Rough figures, taken from calculations and perturbed at random

{"formula": "monoclinic ZrO2", "case": "Hf_Zr–Cl_O complex", "xc": "approximate DFT-HSE06", "remark": "Cl_O–Hf_Zr(+3) has rearranged away from the named sites; the host may rearrange around Cl_O–Hf_Zr(+3)", "E(+1/+3) - E_VBM [eV]": 0.51}
{"formula": "α-Al2O3", "sg": "R-3c", "case": "Ti on Al's site next to interstitial H", "xc": "approximate DFT-HSE06", "association energy (energy released on pairing) for Ti_Al^+1 + H_i^+1 → (Ti_Al-H_i)^+2 [eV]": -0.35}
{"formula": "monoclinic Hf1 O4 Zr1", "sg": "Pc", "case": "Ta_Hf–Mg_Hf complex, chemically ordered alloy", "xc": "approximate DFT-HSE06", "remark": "some electrons of Mg_Hf–Ta_Hf(-5) may be the host's own; Mg_Hf–Ta_Hf(-5) may not be converged", "E(−5/−2) - E_VBM [eV]": 5}
{"formula": "Ga1 N1", "case": "S_N–Ca_Ga complex", "xc": "approximate DFT-HSE06", "E(0/+1) - E_VBM [eV]": 0.12}